The room-temperature ML-estimated polycrystalline Young's modulus of NdHo2NbO7 is 195 GPa.